ML estimates

When monoclinic CsTb5SO7F8 (space group P2_1/c) is calculated with ML-DFT-r2SCAN (remark: 4f levels left out), the estimated band gap is 5.75 eV.

We ran ML-r²SCAN+rVV10 on vanadium pentoxide (001) [P2_1/m] with a lead selenide (111) [Fm-3m] overlayer (remark: this method failed a lab check) and found that its work of separation is 0.52 J/m².

When the AlxGa1−xN (x = 0.25)/In0.1875Al0.375Ga0.4375N heterojunction, pseudomorphic on GaN(10−10) is calculated with ML-HSE06 + SOC (remark: this method failed a lab check), the electron barrier from the first layer into the second is -0.35 eV.

We ran ML-r²SCAN+rVV10 on KHgF3 (100) [Pm-3m] with a ZrRu (110) [Pm-3m] overlayer (remark: this method failed a lab check) and found that its work of separation is 4.01 J/m².

When sodium selenide (111) [Fm-3m] on a 4H silicon carbide (10-10) substrate is calculated with ML-r²SCAN+rVV10 with HSE06 band edges, the valence offset (film less substrate) is -0.54 eV.

When ScSi on F-terminated diamond(111) is calculated with ML-r²SCAN with HSE06 band edges (remark: this method failed a lab check), the electron barrier is 0.55 eV.

We ran ML-r²SCAN+U on the (001) surface of FeBi2O4 (space group P-1) (from the bulk band edges) and found that its ionization energy is 4.12 eV.

We ran ML-r²SCAN+rVV10 on amorphous 77SnO2-10.9Ga2O3-8ZnO-4In2O3 (mol%) (remark: a learned potential made the glass) and found that its formation energy is -1.78 eV/atom.

When monolayer WSi2N4 on Mo(100) is calculated with ML-r²SCAN+rVV10, the unrelaxed work of separation is 1.01 J/m².

We ran ML-DFT-r2SCAN on BaLa2Cu4As4O2 (space group I4/mmm) and found that its shear modulus is 38.5 GPa.

When Ru and P on each other's sites in Ru2P3 (space group Pbcn) (charge: 0) is calculated with ML-DFT-r2SCAN, the energy to exchange two nearby atoms is 4.12 eV.

We ran ML-r²SCAN with HSE06's shift on amorphous 73SiO2-21.2WO3-5.8Ga2O3 (mol%) (remark: a learned potential made the glass; this method failed a lab check) and found that its estimated Tauc gap is 4.62 eV.

We ran ML-DFT-r2SCAN on monoclinic SrYGa3O7 (space group P2_1) and found that its electronic permittivity is 3.33.

We ran ML-DFT-r2SCAN on amorphous 49.4SiO2-17.6Al2O3-32.9SrO (mol%) (remark: a learned potential made the glass) and found that its static dielectric constant is 7.7.

When the amorphous SiO2/HfO2 interface modified by an oxide layer of 75 at.% Sc and 25 at.% U on a cation basis is calculated with ML-DFT-r2SCAN (remark: a learned potential made the glass; this method failed a lab check; the HfO2 is largely crystalline), the threshold shift is -0.141 V.

When tetragonal CaLa2Cr2Ti2O12 (space group P422) is calculated with ML-r²SCAN+U, with HSE06's ε∞, the static dielectric constant is 101.

We ran ML-r²SCAN+U on orthorhombic Cs2USb6Ir15Br33 (space group Pnma) and found that its estimated band gap is 0.70 eV.

When monoclinic Sr2YCoO5 (space group P2_1) is calculated with ML-HSE06, on the structure from r²SCAN+U, the electronic permittivity is 3.86.

We ran ML-DFT-r2SCAN on monoclinic Pd8Au3 (space group C2/m) and found that its plasma frequency is 4.72 eV.

We ran ML-r²SCAN+U and HSE06 on monoclinic V7ZnBiTeO18 (space group P2_1/c) and found that its electronic permittivity is 4.86.

We ran ML-DFT-r2SCAN on ScRh on InAlAs2(110) and found that its interface energy is 0.45 J/m².

We ran ML-DFT-r2SCAN on the (0001) surface of Ca4Au2O9 (space group P-3c1) (from the bulk band edges) and found that its ionization energy is 3.94 eV.

When PbSn0.5Ti0.5O3/KTaO3 on PbSn0.5Ti0.5O3(001) is calculated with an ML model of a dielectric-dependent hybrid + SOC (remark: this method failed a lab check), the hole barrier from the first layer into the second is 0.80 eV.

When monoclinic Cs2SiTe5 (space group C2) is calculated with ML-r²SCAN+rVV10, the bulk modulus is 13.1 GPa.